Crystal, Symmetry, Functional, Formation energy [eV per atom]
lanthanum gallium selenide La2GaSe, Cmcm, ML-DFT-r2SCAN, -1.47